Learned estimates of DFT results (not simulated directly):

| Compound | Symmetry | System | Functional | Remark | Result |
|---|---|---|---|---|---|
| CuAl₂ (101) [I4/mcm]/Cu₂CdGeSe₄ (103) [I-42m] contact | - | - | ML-r2SCAN+rVV10 with HSE06 band edges | this method failed a lab check | E_c − E_F at the interface 0.08 eV |
| Ta₂Se–1L-h-BN interface | - | - | ML-r2SCAN+rVV10 with HSE06 band edges | this method failed a lab check | E_c − E_F at the interface 2.65 eV |
| P63/mmc RhTe(10-11) on I41/amd HfSiO4(101) | - | - | ML-r2SCAN+rVV10 with HSE06 band edges | this method failed a lab check | E_c − E_F at the interface 4.47 eV |
| GaGeTe (0001) [R-3m] on Mg₃BN₃ (10-10) [P6₃/mmc] | - | - | ML-r2SCAN+rVV10 | this method failed a lab check | work of separation 0.36 J/m^2 |
| bilayer VIrTe4 | - | - | ML-r2SCAN+rVV10 | this method failed a lab check | work of separation 0.413 J/m^2 |
| Rh₃RuMn₉S₂O₃ | No. 225 | - | ML-r2SCAN+rVV10 | - | enthalpy of formation -0.91 eV per atom |
| RuTe₂ (100) [Pa-3] on Zn₂SnO₄ (100) [Imma] [spinel (110)] | - | - | ML-r2SCAN+rVV10 | this method failed a lab check | work of separation 1.10 J/m^2 |
| ZnSe (001)/LaC₂ interface | - | - | ML-r2SCAN with HSE06 band edges | this method failed a lab check | E_c − E_F at the interface 0.37 eV |
| Al₂PAs | No. 115 | migration of the aluminum vacancy, ion charge: 3, path: the easiest | ML-r2SCAN+rVV10 on a learned potential's paths | - | diffusion barrier 1.60 eV |
| AuNa₂RbO₂ | No. 198 | - | ML-r2SCAN | - | bulk elastic modulus 37.3 GPa |
| glassy N₁₆Ti₇₇W₇ | - | - | ML-r2SCAN | a learned potential made the glass; the modulus is about 15% above a fully relaxed glass's | Young's modulus 133 GPa |
| Sr2P3O9 | Cc | - | ML-r2SCAN+U, with HSE06's ε∞ | - | static dielectric constant κ 8.0 |
| Ag(001) on LaOCl(001) (matlockite structure) | - | - | ML-r2SCAN+rVV10 with HSE06 band edges | - | E_c − E_F at the interface 1.44 eV |
| Cs₃AsTe₃ (111) surface | No. 14 | - | ML-r2SCAN+rVV10 | - | surface energy per unit area 0.25 J/m^2 |
| SnPt₂Ge₂ (0001) surface | No. 194 | - | ML-r2SCAN | - | surface energy per unit area 0.99 J/m^2 |
| amorphous Fe38Si46Au16 | - | - | ML-r2SCAN | a learned potential made the glass; the modulus is about 15% above a fully relaxed glass's | Young's modulus 128 GPa |
| two-layer Y₂PI₂ | - | - | ML-r2SCAN+rVV10 | this method failed a lab check | work of separation 0.225 J/m^2 |
| CoNi₃Sc₂ | No. 194 | - | ML-r2SCAN | - | enthalpy of formation -0.41 eV per atom |
| NbRh₃ (100) [Pm-3m]/CuBS₂ (110) [I-42d] contact | - | - | ML-r2SCAN+rVV10 with HSE06 band edges | this method failed a lab check | E_c − E_F at the interface 1.37 eV |
| In₀.₁₂₅Al₀.₆₂₅Ga₀.₂₅N–In₀.₁₂₅Al₀.₈₇₅N heterointerface grown on AlN(0001) | - | - | ML-HSE06 + spin-orbit coupling | this method failed a lab check | VBM of In₀.₁₂₅Al₀.₆₂₅Ga₀.₂₅N relative to In₀.₁₂₅Al₀.₈₇₅N 0.21 eV |
| CuY₂LiO₄ | No. 26 | - | ML-r2SCAN | - | predicted electronic band gap 2.90 eV |
| DySeI | No. 14 | - | ML-r2SCAN+rVV10 | - | isotopically pure average lattice thermal conductivity at 300 K (r2SCAN, BTE) 1.34 W/(m·K) |
| CsTiO₅As | No. 14 | at a temperature of 300 K | ML-r2SCAN | - | lattice thermal conductivity without isotope scattering 2.13 W/(m·K) |
| Mg₃H₂Si₂O₆ | No. 166 | - | ML-HSE06 | - | predicted electronic band gap 6.47 eV |
| GaN (000-1)/EuSi₂ interface | - | - | ML-r2SCAN with HSE06 band edges | this method failed a lab check | E_c − E_F at the interface 0.71 eV |
| AsCrGeO₅ | No. 55 | - | ML-r2SCAN+U | - | effective mass of a hole (m*_h) 4.9 mₑ |
| Ta6WRu3 | P21/m | - | ML-r2SCAN | - | predicted electronic band gap 0.00 eV |
| CuCoLaSi₂ | No. 119 | - | ML-r2SCAN | - | enthalpy of formation -0.59 eV per atom |
| Nb₄C₃Sb₂ (10-10) surface | No. 164 | - | ML-r2SCAN | - | work function Φ 4.08 eV |
| glassy Si₀.₆₇La₀.₁₈Ti₀.₁₅O₁.₉₁ | - | - | ML-r2SCAN with HSE06's shift | a learned potential made the glass; this method failed a lab check | predicted Tauc optical gap 4.72 eV |
| Zn₂SiSe₄ | No. 82 | - | ML-r2SCAN+rVV10 | - | isotopically pure average lattice thermal conductivity at 300 K (r2SCAN, BTE) 7.8 W/(m·K) |
| LiAlBr4 | P21/c | - | ML-r2SCAN | - | high-frequency dielectric constant ε_∞ (r2SCAN) 2.96 |